Estimates, from a fitted model

For each compound: ML-estimated band gap [eV]; ML-estimated volume per atom [Å³]
C0.23B0.77N 5.5 9.79
AgInGeS4 2.6 23.4
P2CoH4O8 4.3 9.93
Mn2TeS 2.2 23.3
KSbS1.98As0.02O8 4.5 14.46
InSe5SmSr2 2.3 27.9
tetragonal Sn9SO20 (P4_2/mnm, #136) 3.9 11.85
CuAl0.54In0.46Te2 1.5 28.1
Er0.96Pr0.04FeO3 2.1 11.23
CdHg3(SI2)2 2.3 33.1
Sn0.6Ti0.4Se2 0.48 24.4
Tl2AsP2S7 2.4 24.9
Zn0.58Cd0.42O 2.7 13.22
Sr0.6Hg0.4F2 5.7 15.27
P2W(CaO2)6 3.8 13.07
Li6Mo3WS3O21 4.0 13.28
P6Fe2O 0.43 13.65
strontium nickel niobate 3.3 12.63
Rb2CdSn3O8 3.3 15.67
tetragonal Zn0.79Mn0.21Ga2Se4 (I-42m, #121) 2.3 24.1
K3SmAs2O8 5.2 16.02
K4MnP2S8 2.9 25.9
Ca4Ir0.85Re0.15O6 1.2 12.67
GePbSe2 0.79 26.1
In5Sb3Se3 0.69 31.3
K4Zr3Se14 1.9 28.1
Se0.4Li0.6 2.2 18.25
Gd4Mg2Al2Ru2O15 1.8 11.40
Tl0.75Fe0.25F3 3.4 14.27
Tl3VIn15Se23 1.5 28.0
Al1.8Fe0.2O3 4.2 9.25
Tb0.2Ga0.8AgO2 2.6 13.14